Surrogate-model predictions

Hf0.5Zr0.5O2 in hafnia's polar orthorhombic form, with Hf and Zr in alternate (001) planes, substitutional W on the Hf site immediately neighbouring Na substituting for Hf by ML-predicted HSE06 (remark: shallow levels aren't counted) → ε(-5/-6) referenced to the valence band edge 5.39 eV
β-Ga2O3, Hf_Ga-Re_Ga pair by ML-HSE06 → defect-pair binding energy for Hf_Ga(+1) + Re_Ga(0) → Hf_Ga–Re_Ga(+1) 0.14 eV
α-Al2O3, Ca_Al-F_O complex by surrogate HSE06 (remark: shallow levels aren't counted) → CBM-referenced depth of ε(+1/0) 7.45 eV
monoclinic HfO2, Sc-on-Hf substitution as a nearest neighbour of Fe substituting for Hf by estimated HSE06 → pair binding energy (Fe_Hf(+1) + Sc_Hf(0) → Fe_Hf–Sc_Hf(+1)) 0.32 eV
4H-SiC, Ta atom occupying a C site beside N in place of one C atom by surrogate HSE06 → charge-neutral pair binding energy 1.01 eV
beta-Si3N4, Ag replacing a Si atom next to a La_Si substitution by surrogate HSE06 → binding energy for all-neutral constituents 1.03 eV
BeO (P63mc), vacancy-mediated Cl diffusion, wurtzite, on O's site, paired with a vacancy of O, charge +1 by surrogate r2SCAN → activation energy for migration 5.1 eV
monoclinic ZrO2, Al on Zr's site next to interstitial Fe by ML-estimated HSE06 (remark: shallow levels aren't counted) → energy of the +3/+2 transition above the valence band top 0.36 eV
wurtzite GaN, As_Ga-Fe_i pair by surrogate HSE06 → reaction energy gain for As_Ga(+2) + Fe_i(+2) → As_Ga–Fe_i(+4) -1.74 eV
rhombohedral LaAlO3, Ti on the Al site beside a S_O substitution by ML-HSE06 (remark: shallow levels aren't counted) → transition level above valence band (+3/+1) 1.43 eV
zinc-blende ZnSe (F-43m), Li substituting for Zn next to Sn at a Zn site by ML-predicted HSE06 (remark: shallow levels aren't counted) → ε(+1/-1) above the valence band maximum 1.95 eV
SnO, +2 state of S_O bound to a nearest-neighbour O vacancy, tetragonal by estimated HSE06 → migration enthalpy 1.52 eV
zinc-blende InP, O_P substitution next to an In vacancy by ML-HSE06 → binding energy when E_F lies at the valence band's top 0.92 eV
bixbyite In2O3, complex of a vacant In site and interstitial Be at nearest-neighbour separation by surrogate HSE06 → binding energy (positive if they attract) (v_In(-3) + Be_i(+2) → v_In–Be_i(-1)) 4.27 eV
zircon, ZrSiO4, vacancy-mediated Cl_O (V_O partner) carrying total charge +3 by ML-HSE06 → migration barrier 2.75 eV
diamond cubic Si (Fd-3m), Zn on Si's site next to interstitial vanadium (V, which isn't a vacancy) by ML-DFT-HSE06 → binding energy E_b for Zn_Si^{-} + vanadium_i^{+} -> (Zn_Si–vanadium_i)^{0} (isolated defects minus complex) 1.96 eV
hexagonal La2O3, Ga on La's site next to Sn on La's site by surrogate HSE06 → binding energy (positive if they attract) (Ga_La(0) + Sn_La(-1) → Ga_La–Sn_La(-1)) 0.29 eV
bulk 2H-MoS2, +1 state of interstitially diffusing Pt by surrogate r2SCAN → migration barrier 0.82 eV
zinc-blende SiGe (F-43m), Al substituting for Si paired with a missing Si atom, an ordered alloy by ML-predicted HSE06 (remark: shallow levels aren't counted) → depth of the +1/0 level below the CBM 0.96 eV
wurtzite AlN, O on N's site next to interstitial C by ML-estimated HSE06 → energy lowering upon pairing, O_N(+1) + C_i(+1) → O_N–C_i(+2) -0.44 eV
alpha-quartz SiO2 (P3221), Hf substituting for Si paired with S on the O site by estimated HSE06 → association energy for Hf_Si(0) + S_O(+2) + 2 h⁺ → Hf_Si–S_O(+4) 2.55 eV
zinc-blende GaP (F-43m), vacancy left by a missing P atom and the Cl_P substitutional defect on neighbouring sites by estimated HSE06 (remark: shallow levels aren't counted) → ε(+1/0) above the valence band maximum 1.4 eV
quartz-type GeO2, interstitially diffusing P in charge state +3 by estimated HSE06 → diffusion barrier 1.63 eV
GaAs, +3 state of Hf atom at an interstitial site, zinc-blende by ML-HSE06 → energy barrier for diffusion (excluding formation) 1.98 eV